Surrogate-model predictions

{"formula": "SrHg (100)/ThSe (100)", "xc": "estimated r²SCAN+rVV10", "interface separation energy [J/m²]": 0.9}
{"formula": "Ba2PCl (0001)/Te2O5 (100)", "xc": "estimated r²SCAN+rVV10", "interface separation energy [J/m²]": 1.18}
{"formula": "P42/nmc Nb4O5(100) on Fm-3m LaMg3(110)", "xc": "estimated r²SCAN+rVV10", "interface separation energy [J/m²]": 2.4}
{"formula": "PtCoO2 (01-12)/GeSe (100)", "xc": "estimated r²SCAN+rVV10", "remark": "this method failed a lab check: work of separation", "interface separation energy [J/m²]": 0.96}
{"formula": "Co2Si (100)/As2Te3 (201)", "xc": "estimated r²SCAN+rVV10", "remark": "this method failed a lab check: work of separation", "interface separation energy [J/m²]": 2.72}
{"formula": "AlP (110)/InI (001)", "xc": "estimated r²SCAN+rVV10", "interface separation energy [J/m²]": 0.55}
{"formula": "Pt3Sn(111) on Sn-ended Zr2SnC(0001) (211 MAX structure)", "xc": "estimated r²SCAN+rVV10", "remark": "this method has passed no lab check, and failed one on pairs that react", "work of interfacial separation per unit area [J/m²]": 2.75}
{"formula": "ZrC (100)/TlF3 (010)", "xc": "estimated r²SCAN+rVV10", "remark": "this method failed a lab check: work of separation", "interface separation energy [J/m²]": 2.9}
{"formula": "AlInAs2 (001) [zincblende (100)]/rhombohedral BaTiO3 (11-20)", "xc": "estimated r²SCAN+rVV10", "interface separation energy [J/m²]": 0.77}
{"formula": "NbN (110)–Sb (0001) interface", "xc": "estimated r²SCAN+rVV10", "remark": "this method has passed no lab check, and failed one on pairs that react", "work of interfacial separation per unit area [J/m²]": 1.35}
{"formula": "body-centered cubic W (100)/TaB (010)", "xc": "estimated r²SCAN+rVV10", "interface separation energy [J/m²]": 8.58}
{"formula": "Fe2B (001)/HoMg (100)", "xc": "estimated r²SCAN+rVV10", "interface separation energy [J/m²]": 3.82}